Estimated by a model fitted to DFT

At the ML-estimated r2SCAN+rVV10 level, the MoGe2(001) (Pnma)/LiZnN(110) (F-43m) interface (remark: this method failed a lab check: work of separation) shows a work of separation of 1.98 J/m^2.
At the ML-estimated r2SCAN+rVV10 level, Pnnm NiSb2(010) on Pm-3m TiRe(110) shows a work of separation of 2.69 J/m^2.
At the ML-estimated r2SCAN+rVV10 level, the Bi2Ir2O7(100) (Fd-3m)/AlN(11-20) (P63mc) interface (remark: this method failed a lab check: work of separation) shows a work of separation of 2.06 J/m^2.
According to ML-estimated r2SCAN+rVV10, Cmcm ZrSi(111) on Fm-3m ThGe(100) has a work of separation of 2.06 J/m^2.
According to ML-estimated r2SCAN+rVV10, Fd-3m C(110) on F-43m TiPtSn(110) has a work of separation of 3.77 J/m^2.
At the ML-estimated r2SCAN+rVV10 level, the TaGe2(10-10) (P6222)/Co(110) (Fm-3m) interface shows a work of separation of 4.15 J/m^2.
According to ML-estimated r2SCAN+rVV10, the BaAg5(10-10) (P6/mmm)/Fe3O4(100) (Fd-3m) interface has a work of separation of 1.87 J/m^2.
At the ML-estimated r2SCAN+rVV10 level, the SrTl(110) (Pm-3m)/MgAl2O4(110) (Fd-3m) interface (remark: this method failed a lab check: work of separation) shows a work of separation of 1.14 J/m^2.